P4/mmm K2PtCl4(111) deposited on Pnma SrZrO3(010) was studied in ML-r2SCAN+rVV10 with HSE06 band edges, where its valence offset (film less substrate) equals 0.1 eV.

I-42d CuAlSe2(110) deposited on P4_2/mnm SnO2(100) was studied in ML-r2SCAN+rVV10 with HSE06 band edges, where its valence offset (film less substrate) equals 2.8 eV.

R-3m Bi2Se3(0001) deposited on P2_1/c La2SiO5(100) was studied in ML-r2SCAN+rVV10 with HSE06 band edges, where its valence offset (film less substrate) equals 0.7 eV.

Within ML-r2SCAN+rVV10 with HSE06 band edges, I-42d ZnSnSb2(110) on Cmc21 Al4CO4(010) is found to have a valence offset (film less substrate) of 3.3 eV.

Within ML-r2SCAN+rVV10 with HSE06 band edges, Fm-3m SrTe(100) deposited on F-43m ScPdSb(100), lattice match 3 is found to have a valence offset (film less substrate) of -2.0 eV.

P4/nmm SnO(001) deposited on I-42d SiO2(110) was studied in ML-r2SCAN+rVV10 with HSE06 band edges, where its valence offset (film less substrate) equals 4.7 eV.

Pnma SrCaSn(001) deposited on P4/nmm SnO(001), lattice match 2 was studied in ML-r2SCAN+rVV10 with HSE06 band edges, where its valence offset (film less substrate) equals 0.4 eV.

P4_2/mnm ZnSb2O6(100) deposited on Fm-3m Mg2Ge(111) was studied in ML-r2SCAN+rVV10 with HSE06 band edges, where its valence offset (film less substrate) equals -3.2 eV.

Within ML-r2SCAN+rVV10 with HSE06 band edges, P4/nmm SnO(001) deposited on R-3m GeSb2Te4(0001) is found to have a valence offset (film less substrate) of 0.2 eV.

Within ML-r2SCAN+rVV10 with HSE06 band edges, Pna2_1 MgGeN2(010) deposited on P6_3mc ZnO(10-10) is found to have a valence offset (film less substrate) of 0.3 eV.

Within ML-r2SCAN+rVV10 with HSE06 band edges, Cmc2_1 Cs2S3(010) deposited on R-3m YOF(0001) is found to have a valence offset (film less substrate) of 3.4 eV.

Within ML-r2SCAN+rVV10 with HSE06 band edges, Pna21 BiInO3(110) on Pn-3m SiC2N4(100) is found to have a valence offset (film less substrate) of 0.3 eV.

P-3m1 Ba5Nb4O15(0001) on Fm-3m Na2Se(111) was studied in ML-r2SCAN+rVV10 with HSE06 band edges, where its valence offset (film less substrate) equals -2.2 eV.

R-3m Sb2Te2Se(0001) deposited on P-3m1 CaMg2As2(0001) was studied in ML-r2SCAN+rVV10 with HSE06 band edges, where its valence offset (film less substrate) equals -0.5 eV.

Cc Ga2Se3(010) deposited on I4_1/a BaWO4(001) was studied in ML-r2SCAN+rVV10 with HSE06 band edges, where its valence offset (film less substrate) equals 3.2 eV.

P4_2/mnm MgF2(101) deposited on P-3m1 CaZn2P2(0001) was studied in ML-r2SCAN+rVV10 with HSE06 band edges, where its valence offset (film less substrate) equals -6.2 eV.

Within ML-r2SCAN+rVV10 with HSE06 band edges, F-43m ZnSe(110) deposited on P2/c ScNbO4(110) is found to have a valence offset (film less substrate) of 2.7 eV.

Cc Cu2GeS3(010) deposited on Cmcm La3TaO7(110) was studied in ML-r2SCAN+rVV10 with HSE06 band edges, where its valence offset (film less substrate) equals 1.7 eV.

Within ML-r2SCAN+rVV10 with HSE06 band edges, Fd-3m Ge(110) on Ibam SiSe2(110), fit 2 is found to have a valence offset (film less substrate) of 2.2 eV.

Pna2_1 ZnCl2(010) deposited on I-42d CdSnAs2(100), lattice match 2 was studied in ML-r2SCAN+rVV10 with HSE06 band edges, where its valence offset (film less substrate) equals -3.0 eV.

Within ML-r2SCAN+rVV10 with HSE06 band edges, Pnma LaBO3(101) deposited on P4/nmm BaHBr(001) is found to have a valence offset (film less substrate) of -1.2 eV.

Fd-3m Ca2Ta2O7(110) on R-3m Bi2Te2Se(0001) was studied in ML-r2SCAN+rVV10 with HSE06 band edges, where its valence offset (film less substrate) equals -0.5 eV.

R-3 La4Ti3O12(10-14) deposited on Cmcm La3TaO7(110) was studied in ML-r2SCAN+rVV10 with HSE06 band edges, where its valence offset (film less substrate) equals -0.5 eV.

R-3m Ca2PI(0001) deposited on Fm-3m CaF2(110), lattice match 2 was studied in ML-r2SCAN+rVV10 with HSE06 band edges, where its valence offset (film less substrate) equals 3.2 eV.